crystal  space group  method  RMS Fermi velocity [×10⁵ m/s]
Y₉Zr₂Sc₃Te₆S₃  Cmcm  ML-r2SCAN  2.75